Machine-learning estimates, not calculations

We ran ML-estimated r²SCAN+rVV10 on the trigonal BaZnO2(10-10)/monoclinic Ag2SiS3(10-1) interface and found that its work of separation is 0.7 J/m². We ran ML-estimated r²SCAN+rVV10 on the rhombohedral ZnGeO3(0001)/rhombohedral MgPdF6(0001) interface and found that its work of separation is 1.2 J/m². We ran ML-estimated r²SCAN+rVV10 on Fm-3m Ni(110) on Pnma LaYO3(001) (remark: this method failed a lab check: work of separation) and found that its work of separation is 2.2 J/m². We ran ML-estimated r²SCAN+rVV10 on the tetragonal CuAl2(110)/hexagonal V2AlC(0001) interface and found that its work of separation is 4.5 J/m². We ran ML-estimated r²SCAN+rVV10 on Im-3m K(100) on P63/mmc Pm(0001) and found that its work of separation is 0.5 J/m². When P63/m Ti3Se4(10-10) on Im-3m Cr(110) is calculated with ML-estimated r²SCAN+rVV10, the work of separation is 2 J/m². When P63/mmc Tb(0001) on R-3c Al2O3(0001) is calculated with ML-estimated r²SCAN+rVV10 (remark: this method failed a lab check: work of separation), the work of separation is 2.3 J/m². When Fm-3m Pd(111) on P63/mmc ScTe(10-10) is calculated with ML-estimated r²SCAN+rVV10, the work of separation is 1.9 J/m². We ran ML-estimated r²SCAN+rVV10 on Fm-3m Pt(110) on I41/amd Mo2N(100) and found that its work of separation is 4.1 J/m². We ran ML-estimated r²SCAN+rVV10 on Pnma Ni2Si(001) on Pm-3m ScAl3(111) and found that its work of separation is 3.3 J/m². We ran ML-estimated r²SCAN+rVV10 on the orthorhombic TiSi(110)/hexagonal Cd(0001) interface and found that its work of separation is 1.4 J/m². When the fcc Rh(110)/orthorhombic Mo2C(101) interface is calculated with ML-estimated r²SCAN+rVV10, the work of separation is 5.1 J/m². When I4/mmm La2O2Te(102) on Pnma CsPbBr3(010) is calculated with ML-estimated r²SCAN+rVV10, the work of separation is 0.8 J/m². We ran ML-estimated r²SCAN+rVV10 on a film of Pt(111) on MoO2(−101) (tugarinovite type) (remark: this method has passed no lab check, and failed one on pairs that react) and found that its work of separation is 1.1 J/m². We ran ML-estimated r²SCAN+rVV10 on the α-Ta(100)/tetragonal Pd4S(001) interface and found that its work of separation is 5.5 J/m². We ran ML-estimated r²SCAN+rVV10 on the tetragonal NbTe4(100)/hexagonal Zr(0001) interface and found that its work of separation is 2.3 J/m².